Surrogate-model predictions

- 4H-SiC, substitutional vanadium on the Si site neighboring substitutional Sb on the Si site: surrogate DFT-HSE06 pairing energy (energy cost of separating the pair) for Sb_Si• + vanadium_Si× ⇌ (Sb_Si–vanadium_Si)• 0.11 eV